Values estimated by a neural network for known or invented materials (not simulated directly):

Sr12Au6Al (Im-3) was studied in ML-r²SCAN, where its interband ε_2 at 5 eV equals 3.27.